Learned estimates of DFT results for real and hypothetical materials (not calculations):

crystal; space group; theory; formation energy with spin-orbit coupling [eV/atom]
BaBiSe3; #12; ML-r²SCAN; -1.09